Task: estimate the ML-r²SCAN result for TmB3O6 [Ibam].
Answer: bulk modulus B_0 165 GPa

Q: What does ML-r²SCAN with hybrid band edges give for amorphous P2Ti2O9 on monolayer WS2 (remark: a learned potential made the glass; this method failed a lab check)?
A: The conduction band offset (CBO, P2Ti2O9 minus WS2) is 0.3 eV.

Task: estimate the ML-r²SCAN+rVV10 result for amorphous Zn58Si21Ge11W10 oxide (remark: a learned potential made the glass).
Answer: ρ 4.9 g/cc

Task: estimate the ML-r²SCAN result for ZrRu on CdS(10-10).
Answer: energy per unit interface area 0.0 J/m^2